Machine-learning estimates, not calculations

formula & theory & remark & work of separation (WoS) [J/m^2] \\
\hline
rutile-type RuO$_2$(110) deposited on tetragonal K$_2$PdCl$_4$(001) & estimated r²SCAN+rVV10 & this method failed a lab check: work of separation & 0.32 \\
Fd-3m LiGa(110) on Fm-3m CaSe(100) & estimated r²SCAN+rVV10 & this method failed a lab check: work of separation & 0.55 \\
cubic FeCo(110) deposited on tetragonal CuBSe$_2$(110) & estimated r²SCAN+rVV10 & this method failed a lab check: work of separation & 2.02 \\
cubic Ca(110) deposited on SiC(110) [F-43m] & estimated r²SCAN+rVV10 & this method failed a lab check: work of separation & 2.09 \\
Pm-3m CoGa(110) on P63/mmc C(0001) & estimated r²SCAN+rVV10 & - & 0.35 \\
tetragonal NbPd$_3$(101) deposited on β-Co(100) & estimated r²SCAN+rVV10 & - & 4.65 \\
orthorhombic Ba$_2$ZnSb$_2$(010) deposited on cubic MgTe$_2$(100) & estimated r²SCAN+rVV10 & - & 0.54 \\
monoclinic Ni$_5$Ge$_3$(110) deposited on tetragonal TiH$_2$(101) & estimated r²SCAN+rVV10 & - & 2.43 \\
monoclinic CuAl(10-1) deposited on rhombohedral ZnPdF$_6$(0001) & estimated r²SCAN+rVV10 & this method failed a lab check: work of separation & 5.33 \\
NaCl-type HoAs(100) deposited on α-NdB$_3$O$_6$(10-1) & estimated r²SCAN+rVV10 & this method failed a lab check: work of separation & 0.72 \\
Pm-3m LaPb3(111) on P-3m1 Co2AlSi2(0001) & estimated r²SCAN+rVV10 & - & 1.74 \\
cubic Ir$_3$Ge$_7$(100) deposited on cubic VN(100) & estimated r²SCAN+rVV10 & - & 1.56 \\
cubic MgS(100) deposited on cubic CaS(100) & estimated r²SCAN+rVV10 & - & 0.36 \\
Immm V3B4(110) on Pm-3m ScPd3(110) & estimated r²SCAN+rVV10 & - & 3.62 \\
cubic HfPdSn(110) deposited on cubic ZnTe(100) & estimated r²SCAN+rVV10 & - & 1.24 \\
F-43m GaN(110) on Fm-3m KCl(110) & estimated r²SCAN+rVV10 & - & 0.72 \\